Neural-network predictions for possibly hypothetical materials:

Within ML-r2SCAN, BiAg<sub>4</sub>Mg<sub>5</sub> in P4/mmm, no. 123 is found to have a shear modulus μ of 17 GPa.